Predictions of a model fitted to DFT (not first-principles results)

According to ML-r2SCAN with HSE06's shift, amorphous germanium-silicon-tellurium-selenium (61 at.% Ge, 14 at.% Si, 14 at.% Te and 11 at.% Se) (remark: a learned potential made the glass; this method failed a lab check) has a predicted Tauc gap energy E_T of 0.56 eV. At the ML-DFT-r2SCAN level, the (201) surface of Ta3NbC4 in Cmmm shows a CO adsorption energy (r2SCAN) of -0.86 eV. According to ML-r2SCAN with HSE06's shift, amorphous Si46B24La15Y15 oxide (remark: a learned potential made the glass; this method failed a lab check) has a predicted Tauc gap energy E_T of 6.55 eV. According to ML-DFT-r2SCAN, Ca2PaN3 in Immm has a bulk modulus B_0 of 133 GPa. At the ML-r2SCAN+rVV10 with HSE06 band edges level, a CuZn (110)/KCl (001) stack shows an electron barrier height of 3.38 eV. According to ML-DFT-r2SCAN, Hf15TiO32 in R3m (remark: without LO-TO splitting) has a highest optical phonon frequency at Γ of 784 cm⁻¹. At the ML-DFT-r2SCAN level, BaNi2As4 in P-3m1 (remark: without LO-TO splitting) shows a highest optical phonon frequency at Γ of 266 cm⁻¹. According to ML-DFT-r2SCAN, triclinic Be2Nb3InPtRh4 in No. 2 has a resistivity ρ at 300 K of 51 uOhm cm.